Formula & Symmetry & Case & Method & Remark & Vacancy-induced Δμ$_{tot}$ [μB] \\
\hline
LiNdTeSe & R3m & neutral Se vacancy & ML-r2SCAN+rVV10 & 4f moments left out & 0.007 \\